Machine-learning estimates, not calculations

We ran ML-predicted r2SCAN+rVV10 on Sn(100) [I41/amd]/CaWO4(101) [I41/a] (remark: this method failed a lab check: work of separation) and found that its interfacial work of separation is 0.42 J m-2.